Read every value below as a machine-learned estimate of what the stated method would give, not as a calculation or measurement. Some random noise has been added.

The value we adopt for the estimated r2SCAN+rVV10 relaxed separation energy per unit area of Co(0001) on X2 oxyorthosilicate-structured Y2SiO5(-111) with 1.3e15 atoms/cm² of B trapped beneath the film (remark: this method failed a lab check: a work of adhesion's change between two substrates) is about 1.26 J/m².
Evaluating the relaxed interfacial work of separation for Co(0001) on zircon-structured ZrSiO4(100) with 0.33 ML of B where the two meet (remark: this method failed a lab check: a work of adhesion's change between two substrates) with estimated r2SCAN+rVV10 gives 1.2 J/m².
If estimated r2SCAN+rVV10 is used for the Zn(0001)/TiO2(110) (rutile type) stack with O at 5.2 atoms per nm² between the layers (remark: this method failed a lab check: a work of adhesion's change between two substrates), the resulting relaxed work of separation (impurity left on the energetically preferred surface) is about 1.2 J/m².
In the case of the Rh(111)/TiO2(110) (rutile type) stack with 1.3e15 O atoms per square centimetre between the layers (remark: this method failed a lab check: a work of adhesion's change between two substrates), the relaxed adhesion energy (work per area to split the interface, minimized over which surface keeps the impurity) from estimated r2SCAN+rVV10 is 0.3 J/m².
For a system consisting of the CuAu(101)/CrB-structured TaB(111) interface after the addition of 5.5e14 B atoms per square centimetre (remark: not checked against measurements), the estimated DFT-r2SCAN relaxed separation energy per unit area is 2.7 J/m².
Estimated r2SCAN+rVV10 puts the impurity-modified work of separation for Sn(100)/β-YF3-structured YF3(010) with 1.25 ML of H between film and substrate (remark: this method failed a lab check: a work of adhesion's change between two substrates) at 0.43 J/m².
The predicted impurity-modified work of separation for Rh(111) on lithium niobate-structured LiNbO3(11-20) with an amount of H equivalent to 0.74 ML between them (remark: not checked against measurements), using estimated DFT-r2SCAN, is 0.1 J/m².
The estimated DFT-r2SCAN functional places the relaxed adhesion energy (work per area to split the interface, minimized over which surface keeps the impurity) for the Au(111)/Mo-terminated A15-structured Mo3Si(001) stack with 5.6e14 F atoms per square centimetre between the layers (remark: not checked against measurements) at 0.5 J/m².
